Q: What does ML-HSE06 hybrid DFT give for the point defect F_O in praseodymium titanium oxide (Pr2Ti3O9) (space group No. 5) (remark: further charges may be stable; 4f levels left out)?
A: The transition level above valence band (+1/0) is 3.56 eV.

Q: What does ML-DD-RSH-CAM give for the point defect V_S in Bi4TeS5 (space group No. 12) (remark: further charges may be stable)?
A: The transition level above valence band (+1/0) is 0.82 eV.

Task: estimate the ML-HSE06 hybrid DFT result for the point defect Sc_i in mercury scandium sulfide (HgSc2S4) (space group No. 3) (remark: further charges may be stable).
Answer: transition level above valence band (+1/0) 1.91 eV

Task: estimate the ML-r2SCAN with HSE06 band edges result for the point defect V_O in barium indium niobium oxide (Ba2InNbO6) (space group No. 14) (remark: further charges may be stable).
Answer: transition level above valence band (+1/0) 3.09 eV

Q: What does ML-DD-RSH-CAM give for the point defect H_i in Sr2Sb2O7 (space group No. 74) (remark: further charges may be stable)?
A: The transition level above valence band (+1/0) is 4.86 eV.

Task: estimate the ML-HSE06 hybrid DFT result for the point defect W_Ta in natrotantite (Ta4Na2O11) (remark: further charges may be stable).
Answer: transition level above valence band (+1/0) 3.89 eV

Q: What does ML-HSE06 hybrid DFT give for the point defect Tm_La in La2Si2O7 (space group No. 12) (remark: further charges may be stable; 4f levels left out)?
A: The transition level above valence band (+1/0) is 0.72 eV.

Q: What does ML-DD-RSH-CAM give for the point defect Se_Pt in Pt4SeS3 (space group No. 121) (remark: further charges may be stable)?
A: The transition level above valence band (+1/0) is 0.82 eV.